# Learned estimates of DFT results for possibly hypothetical materials (not first-principles results)

According to ML-r2SCAN+U, SrMgSnO5 (space group P-1) (remark: without LO-TO splitting) has a highest phonon wavenumber at q = 0 (without LO–TO splitting) of 852 1/cm. At the ML-r2SCAN+rVV10 level, Y6Al3S14 (space group P3) (remark: without LO-TO splitting) shows a highest phonon wavenumber at q = 0 (without LO–TO splitting) of 491 1/cm. According to ML-DFT (r2SCAN), BaAgScS3 (space group Cmcm) (remark: without LO-TO splitting) has a highest phonon wavenumber at q = 0 (without LO–TO splitting) of 309 1/cm. At the ML-r2SCAN+U level, SrGa2As2O (space group Cm, no. 8) (remark: without LO-TO splitting) shows a highest phonon wavenumber at q = 0 (without LO–TO splitting) of 637 1/cm. At the ML-r2SCAN+rVV10 level, TlAgTeBr6 (space group P312, no. 149) (remark: without LO-TO splitting) shows a highest phonon wavenumber at q = 0 (without LO–TO splitting) of 184 1/cm. At the ML-DFT (r2SCAN) level, Sr3F8 (space group P21/c, no. 14) (remark: without LO-TO splitting) shows a highest phonon wavenumber at q = 0 (without LO–TO splitting) of 430 1/cm. According to ML-r2SCAN+U, CsFeF4 (space group P21/c, no. 14) (remark: without LO-TO splitting) has a highest phonon wavenumber at q = 0 (without LO–TO splitting) of 584 1/cm. At the ML-DFT (r2SCAN) level, BaMgRu2O8 (space group Pn-3, no. 201) (remark: without LO-TO splitting) shows a highest phonon wavenumber at q = 0 (without LO–TO splitting) of 865 1/cm. At the ML-r2SCAN+U level, SrYbEuMoO6 (space group P-4m2, no. 115) (remark: without LO-TO splitting) shows a highest phonon wavenumber at q = 0 (without LO–TO splitting) of 734 1/cm. According to ML-DFT (r2SCAN), Ni2TiMg (space group Fm-3m, no. 225) (remark: without LO-TO splitting) has a highest phonon wavenumber at q = 0 (without LO–TO splitting) of 303 1/cm. At the ML-DFT (r2SCAN) level, MgTiNi2Bi2 (space group I-42d, no. 122) (remark: without LO-TO splitting) shows a highest phonon wavenumber at q = 0 (without LO–TO splitting) of 252 1/cm. At the ML-DFT (r2SCAN) level, Y3Sn4 (space group Cmcm, no. 63) (remark: without LO-TO splitting) shows a highest phonon wavenumber at q = 0 (without LO–TO splitting) of 186 1/cm.